Estimates, from a fitted model

For each compound: ML-estimated enthalpy of formation [eV/atom]; ML-estimated incompressibility [GPa]
Ge<sub>5</sub>Rh<sub>4</sub> -0.49 155
PCCl 0.25 7.4
Zr<sub>3</sub>O<sub>3</sub>N<sub>2</sub> -2.94 189
In<sub>3</sub>Cl<sub>5</sub> (No. 193) -1.14 15.7
Cu<sub>24</sub>Ge<sub>3</sub>Ir<sub>2</sub>S<sub>21</sub> -0.31 85
Zr2Fe3Si -0.55 156
Ni<sub>2</sub>VIn -0.15 157
Au2Se3 0.00 32.3
Tb<sub>4</sub>AgGa<sub>12</sub> -0.53 78
Ag<sub>8</sub>SnTe<sub>6</sub> -0.17 41.6
Zr3Fe2O9 -2.99 179
GdPd<sub>2</sub> -0.86 122
Ag4WS4 -0.30 32.6
EuOF (europium oxyfluoride) -3.81 132
HAg<sub>3</sub>Se<sub>2</sub> -0.09 43.5
CaH<sub>8</sub>MoO<sub>8</sub> -1.50 31.1